Surrogate-model predictions

## zinc-blende BAs, Mo on B's site next to interstitial C
ML-predicted HSE06 results
remark: shallow levels aren't counted
+1/0 thermodynamic level (from VBM): 1.08 eV

## 4H-SiC (P63mc), interstitial F next to interstitial N
ML-estimated HSE06 results
stabilization energy of the pair in F_i(-1) + N_i(-1) → F_i–N_i(-2): 0.45 eV

## bulk 2H-WSe2, substitutional Sb on the W sublattice beside Al in place of one W atom
ML-predicted HSE06 results
remark: shallow levels aren't counted
transition level above valence band (-1/-2): 0.69 eV

## wurtzite ZnO, 1NN complex of Fe occupying one Zn site with Be substituting for Zn
surrogate HSE06 results
binding energy when E_F lies at the conduction band's bottom: 0.07 eV

## baddeleyite-type HfO2, As_O-O_i pair
surrogate HSE06 results
charge-conserving binding energy for As_O(-1) + O_i(0) → As_O–O_i(-1): 2 eV

## CdTe, +1 state of interstitial N atoms, zinc-blende
estimated r2SCAN results
migration energy: 0.83 eV

## Si (Fd-3m), migration of interstitial In, diamond-cubic, charge 0
ML-r2SCAN results
migration energy: 1.11 eV

## wurtzite GaN, nearest-neighbor pair of calcium at a gallium site and a Ba_Ga substitution
ML-estimated HSE06 results
fixed-charge binding energy for Ba_Ga(-1) + Ca_Ga(-1) → Ba_Ga–Ca_Ga(-2): -0.32 eV

## rutile GeO2, Li in place of one Ge atom paired with a F interstitial
surrogate HSE06 results
remark: shallow levels aren't counted
+1/0 level, VBM-referenced: 0.46 eV

## hexagonal La2O3, C_O-Sn_La pair
ML-estimated HSE06 results
remark: shallow levels aren't counted
+3/+1 charge-state transition energy above the VBM: 3.06 eV

## diamond-cubic Ge (Fd-3m), S replacing a Ge atom beside P in place of one Ge atom
ML-estimated HSE06 results
remark: shallow levels aren't counted
ε(+1/-1) referenced to the valence band edge: 0.74 eV

## α-quartz SiO2, substitutional silver on the silicon sublattice paired with an As_Si substitution
surrogate HSE06 results
binding energy (attraction positive) for Ag_Si(-3) + As_Si(-1) → Ag_Si–As_Si(-4): -1.29 eV

## cubic Sc2O3, 1NN complex of substitutional P on the Sc site with substitutional Ni on the Sc site
surrogate HSE06 results
binding energy (attraction positive) for Ni_Sc(-1) + P_Sc(+2) → Ni_Sc–P_Sc(+1): 1.05 eV

## h-BN (P63/mmc), Sr substituting for B immediately neighbouring substitutional Sr on the B site
ML-HSE06 results
remark: shallow levels aren't counted
+1/0 thermodynamic level below the CBM: 3.85 eV

## beta-Ga2O3 (C2/m), W occupying one Ga site in the first coordination shell of Ti at a site normally held by Ga
ML-predicted HSE06 results
binding energy (positive if they attract) (Fermi level at the host's own trapped hole's level): -0.96 eV

## 2H-MoS2, Ga on S's site next to interstitial Mn
estimated HSE06 results
remark: shallow levels aren't counted
transition level above valence band (+2/+1): 0.14 eV

## hafnon, HfSiO4, P in interstitial configuration with charge +3
ML-predicted r2SCAN results
migration barrier: 1.83 eV

## α-Al2O3, Sb on Al's site next to interstitial H
ML-predicted HSE06 results
Fermi-level-dependent binding energy at the valence band's top: -0.76 eV

## fluorite CaF2, Sn_Ca substitutional defect with a single C atom replacing F as its nearest neighbour
ML-HSE06 results
binding energy (positive if they attract) (C_F(+3) + Sn_Ca(+2) → C_F–Sn_Ca(+5)): -0.65 eV

## diamond, As on C's site next to interstitial O
estimated HSE06 results
binding energy for E_F pinned at mid-gap: -0.16 eV

## bixbyite In2O3, Ge at an In site paired with substitutional Lu on the In sublattice
surrogate HSE06 results
stabilization energy of the pair in Ge_In(+1) + Lu_In(0) → Ge_In–Lu_In(+1): 0.05 eV

## monoclinic ZrO2 (P21/c), V_Zr-Na_i complex
surrogate HSE06 results
binding energy (attraction positive) for v_Zr(-2) + Na_i(+1) → v_Zr–Na_i(-1): 2.56 eV

## zircon-type ZrSiO4, single Re atom replacing Si and the Be_i defect side by side
ML-predicted HSE06 results
equilibrium binding energy at the valence band's top: -1.7 eV

## zinc-blende GaP, vacancy on the P site beside Be in place of one Ga atom
ML-estimated HSE06 results
remark: shallow levels aren't counted
+2/0 level, VBM-referenced: 0.48 eV